C3H6N2O4(001) surface (P2_1/c, No. 14)
functional: ML-r2SCAN+rVV10
ionization energy: 6.56 eV

solid solution of rhodium in copper at a temperature of 900 K
functional: ML-r2SCAN
free energy of solute segregation to grain boundaries: -0.13 eV

HgMgTe2 (P3m1, No. 156), copper in an interstitial position
functional: ML-r2SCAN+rVV10 with HSE06 band edges
remark: further charges may be stable
(+1/0) level relative to the valence band maximum: 1.08 eV

CuTaO3(11-20) surface (R3c, No. 161)
functional: ML-r2SCAN
ionization energy: 5.40 eV

TlSb3O6(VO4)2 (P1)
functional: ML-r2SCAN+rVV10
heat of formation: -1.74 eV per atom

C10H18F7 (P21)
functional: ML-r2SCAN+rVV10
hole effective mass mp*: 15.5 m₀

Rh2Ti3Se8 (C2/m, No. 12)
functional: ML-r2SCAN+rVV10
heat of formation: -1.00 eV per atom

molybdenum monoboride on top of Cd2SeTe(110)
functional: ML-r2SCAN with HSE06 band edges
remark: this method failed a lab check
n-type Schottky barrier: -0.26 eV

CuGeSeS2 (C2/m, No. 12)
functional: ML-r2SCAN+rVV10
bulk modulus: 32.6 GPa

Ba2Sn(111) surface (Fm-3m, No. 225), from the bulk band edges
functional: ML-HSE06
ionization energy: 2.29 eV

CaMgCdTe3 (Cc, No. 9)
functional: ML-HSE06
predicted band gap Eg: 2.91 eV

MoSi22S44(PS4) (C2, No. 5)
functional: ML-HSE06
predicted band gap Eg: 1.83 eV

Sr6GeO8 (Fm-3m, No. 225), germanium interstitial, in the growth that favours it most
functional: ML-r2SCAN with HSE06 band edges
remark: further charges may be stable
midgap formation energy: -0.55 eV

ScHf5C5 (R3m, No. 160)
functional: ML-r2SCAN
modulus of elasticity in shear: 146 GPa

K3AlO3 (C2/m, No. 12)
functional: ML-r2SCAN+rVV10
heat of formation: -2.23 eV per atom

I4/mmm MoSi2(110) on Fm-3m CaF2(111)
functional: ML-r2SCAN+rVV10 with HSE06 band edges
remark: this method failed a lab check
n-type Schottky barrier: 3.03 eV